Estimated by a model fitted to DFT

When one Mn atom in an interstitial position directly beside one Na atom in an interstitial position in diamond cubic Si (Fd-3m) is calculated with ML-predicted HSE06, the pair binding energy for a Fermi level at mid-gap is -0.05 eV.
When interstitial O next to the Li interstitial in m-HfO2 is calculated with estimated HSE06, the binding energy for Li_i(+1) + O_i(0) → Li_i–O_i(+1) is 0.25 eV.
We ran ML-estimated HSE06 on C on Ga's site next to interstitial Fe in α-GaN and found that its association energy for C_Ga(+1) + Fe_i(0) → C_Ga–Fe_i(+1) is 1.49 eV.
We ran ML-predicted HSE06 on Ga on O's site next to Se on O's site in monoclinic ZrO2 (remark: shallow levels aren't counted) and found that its ε(+5/+3) referenced to the valence band edge is 2.14 eV.
When the N_Ge substitutional defect as a nearest neighbour of an extra Cu atom between lattice sites in diamond-cubic Ge is calculated with surrogate HSE06, the binding energy (positive if they attract) (N_Ge(-1) + Cu_i(+1) → N_Ge–Cu_i(0)) is 1.11 eV.
We ran ML-predicted HSE06 on Sn occupying one Hf site paired with B on the Si sublattice at nearest-neighbour distance in hafnon, HfSiO4 and found that its binding energy (positive if they attract) (between neutral defects) is 0.14 eV.
When the W-on-Ga substitution next to the Mo-on-Ga substitution in β-Ga2O3 is calculated with ML-estimated HSE06 (remark: shallow levels aren't counted), the transition level above valence band (+2/+1) is 2.74 eV.
We ran ML-estimated HSE06 on a complex of Nb on the Al sublattice and Si on the Al sublattice at nearest-neighbour separation in wurtzite AlN (P63mc) (remark: shallow levels aren't counted) and found that its transition level above valence band (+1/0) is 4.74 eV.